Machine-learning estimates for real and hypothetical materials:

Task: estimate the ML-r2SCAN result for the (111) Ge1 O2 surface (space group C2/m, #12).
Answer: VBM depth below vacuum 8.23 eV

Q: What does ML-r2SCAN+rVV10 give for the (001) surface of Ag2CuTaSe4 (space group P-42m)?
A: The VBM depth below vacuum is 4.41 eV.